Q: What does ML-r²SCAN+rVV10 give for triclinic Br3 Cd2 I1 in P-1, No. 2?
A: The m_h* is 1.6 m_e.

Q: What does ML-r²SCAN+rVV10 give for amorphous Mo62Ga38 oxide (remark: a learned potential made the glass)?
A: The E_form is -2.2 eV per atom.

Task: estimate the ML-DFT (r2SCAN) result for cubic H6 Ir1 Li1 Mg1 in F-43m, No. 216 (remark: without LO-TO splitting).
Answer: highest phonon wavenumber at q = 0 (without LO–TO splitting) 2147 cm^-1

Task: estimate the ML-DFT (r2SCAN) result for amorphous Nb0.47Lu0.33Ge0.14C0.06 (remark: a learned potential made the glass).
Answer: mass per unit volume 9.5 g cm⁻³

Task: estimate the ML-r²SCAN with HSE06's shift result for amorphous Zr0.43Hf0.23Nb0.17Sr0.17O1.915 (remark: a learned potential made the glass; this method failed a lab check).
Answer: estimated optical band gap (Tauc) 4.6 eV

Task: estimate the ML-DFT (r2SCAN) result for trigonal O13 Sc2 Si2 Sn1 Ti2 in P312, No. 149.
Answer: formation energy from the elements -3.1 eV per atom

Task: estimate the ML-r²SCAN+rVV10 with HSE06 band edges result for Fm-3m gold(110) deposited on P-4m2 Si3Ge(112) [diamond structure (110)] (remark: this method failed a lab check).
Answer: φ_Bn 0.6 eV

Task: estimate the ML-DFT (r2SCAN) result for crystalline Ir3AlN4 on amorphous HfO2 with 2 O/nm² between them (remark: a learned potential made the glass; this method failed a lab check).
Answer: Φ_m,eff 4.8 eV

Q: What does ML-DFT (r2SCAN) give for amorphous Ni44N56 (remark: a learned potential made the glass)?
A: The mass per unit volume is 5.4 g cm⁻³.

Q: What does ML-DFT (r2SCAN) give for the neutral V_F defect in rhombohedral Bi8 F27 Se8 in R3m, No. 160 (fluorine-rich environment)?
A: The ΔE_f is 2.6 eV.

Q: What does ML-DFT (r2SCAN) give for the (210) surface of CaSrAlTaO6 in P4/nmm?
A: The ionization energy is 5.5 eV.

Q: What does ML-r²SCAN+rVV10 give for monoclinic Co1 Na4 O3 in Cc, No. 9?
A: The m_e* is 0.6 m_e.

Q: What does ML-r²SCAN+rVV10 give for orthorhombic Bi1 I1 O5 Pb1 in Aem2, No. 39?
A: The m_e* is 0.7 m_e.

Q: What does ML-RPBE give for the (001) surface of Ba5Sc6O14 in Cmc21?
A: The RPBE-calculated oxygen adsorption energy ΔE_O* is 1.5 eV.

Q: What does ML-r²SCAN+rVV10 with HSE06 band edges give for C2221 Y3TaO7(010) on I4/mcm SrS2(112)?
A: The valence band step from SrS2 to Y3TaO7 is -2.3 eV.

Q: What does ML-r²SCAN on a learned potential's paths give for V_Sr migration in orthorhombic In1 Sr2 in Pnma, No. 62 (path: the easiest)?
A: The migration barrier is 0.4 eV.